## AlNi2Sb [P21/m, no. 11], (001) surface
ML-RPBE results
adsorption energy of N by RPBE: 1.1 eV

## NiCoTiTa2Ca2O11 [P1, no. 1]
ML-r²SCAN+U results
mean electron effective mass: 8 electron masses